Task: estimate the ML-DFT-r2SCAN result for AlV5ZnInAu5 [Cmcm].
Answer: K 120 GPa